crystal	symmetry	method	estimated volumetric deformation potential of the energy gap [eV]
AsOF	P21	ML-r2SCAN+rVV10	1.03
Mg3Ti4(PO4)6	P-1	ML-r2SCAN+U	0.52
K2GaAlSe4	C2/c	ML-r2SCAN+rVV10	-1.65
CdSe4Zn3	P-43m	ML-r2SCAN	-3.52